Estimated by a model fitted to DFT

Compound & Space group & System & Theory & Result \\
\hline
α-germanium & - & (K_Ge–P_Ge) defect complex & ML-predicted HSE06 & association energy for K_Ge¹⁻ + P_Ge¹⁺ -> (K_Ge-P_Ge)⁰ (positive if bound) 1.31 eV \\
2H-molybdenum disulfide & - & (Nb_Mo–Sc_Mo) defect complex & ML-HSE06 & association energy for neutral pair from neutral constituents (positive if bound) -0.14 eV \\
θ-alumina & - & (V_Al–Liᵢ) defect complex & estimated HSE06 & association energy for neutral pair from neutral constituents (positive if bound) 7.24 eV \\
InGaZnO4 & P2/m & Y on Zn's site next to a vacancy of In, an ordered alloy & ML-estimated HSE06 & association energy for neutral pair from neutral constituents (positive if bound) 2.15 eV \\
monoclinic HfO2 & P21/c & Na on Hf's site next to W on Hf's site & surrogate HSE06 & association energy for Fermi energy at the conduction band edge (positive if bound) -0.9 eV \\
zinc-blende aluminum arsenide & - & (Mg_Al–P_As) defect complex & ML-HSE06 & association energy for Mg_Al¹⁻ + P_As⁰ -> (Mg_Al-P_As)¹⁻ (positive if bound) 0.22 eV \\
ZB indium phosphide & - & (Be_In–Fᵢ) defect complex & surrogate HSE06 & association energy for Be_In¹⁻ + Fᵢ¹⁻ -> (Be_In-Fᵢ)²⁻ (positive if bound) -0.34 eV \\
zinc-blende ZnTe & - & (Be_Zn–Ta_Zn) defect complex & ML-predicted HSE06 & association energy for neutral pair from neutral constituents (positive if bound) 0.11 eV \\
monoclinic gallium oxide & - & (Y_Ga–Hᵢ) defect complex & surrogate HSE06 & association energy for Fermi energy at the conduction band edge (positive if bound) 0.13 eV \\
wurtzite AlN & P63mc & Be on Al's site next to interstitial Cl & ML-estimated HSE06 & association energy for Be_Al¹⁻ + Clᵢ⁰ -> (Be_Al-Clᵢ)¹⁻ (positive if bound) 1.01 eV \\
hexagonal germanium dioxide & - & (F_O–K_Ge) defect complex & estimated HSE06 & association energy for neutral pair from neutral constituents (positive if bound) 5.85 eV \\
HfZrO4 & Pc & In on Zr's site next to Si on O's site, an ordered alloy & ML-predicted HSE06 & association energy for neutral pair from neutral constituents (positive if bound) 2.97 eV \\